Machine-learning estimates, not calculations

Calculations on F on O's site next to Sr on Si's site in alpha-quartz SiO2 with ML-HSE06 yield a binding energy (positive if they attract) (F_O(+1) + Sr_Si(+1) → F_O–Sr_Si(+2)) of 1.67 eV.

With ML-predicted HSE06, we obtain for an interstitial Mn atom with interstitial Co as its nearest neighbour in diamond cubic Si (Fd-3m) (remark: shallow levels aren't counted) a position of the +2/+1 level above the VBM of 0.56 eV.

With ML-estimated HSE06, we obtain for the C_N-Fe_Si complex in β-Si3N4 (P63/m) a binding energy (Fermi level at the conduction band's bottom) of -1.62 eV.

Calculations on P interstitial in charge state +1 in wurtzite GaN with ML-estimated r2SCAN yield a migration barrier of 1.26 eV.

Calculations on a Re_In substitution paired with tin on the indium site in bixbyite In2O3 with ML-HSE06 (remark: shallow levels aren't counted) yield a location of ε(+5/+4) above the valence band edge of 0.92 eV.

Calculations on substitutional Te on the O site as a nearest neighbour of the Fe_Mg substitutional defect in periclase (MgO) with ML-HSE06 yield a binding energy of the complex formed via Fe_Mg(+1) + Te_O(+2) → Fe_Mg–Te_O(+3) of -0.14 eV.

With ML-estimated HSE06, we obtain for the Br_O-Y_Hf pair in monoclinic HfO2 a complex binding energy for total charge +4 of 0.69 eV.

With ML-predicted HSE06, we obtain for a nearest-neighbor pair of F in place of one O atom and Ca at a La site in hexagonal La2O3 (remark: shallow levels aren't counted) an energy of the 0/-2 transition above the valence band top of 5.12 eV.

With ML-estimated HSE06, we obtain for the C_In-V_In pair in zinc-blende InP (F-43m) a charge-neutral pair binding energy of 1.69 eV.

With surrogate HSE06, we obtain for the Cu_i defect adjacent to one Al atom in place of a host Zn atom in zincite (ZnO) a binding energy (positive if they attract) (between neutral defects) of -0.55 eV.

Calculations on Sc on the In site beside Fe on the In site in crystalline InGaZnO4, with Ga and Zn ordered in rows with estimated HSE06 (remark: shallow levels aren't counted) yield an energy of the +2/+1 transition above the valence band top of 0.02 eV.

Calculations on Ru(i), q = +3 in TiO2 (rutile) with estimated r2SCAN yield a migration barrier of 1.8 eV.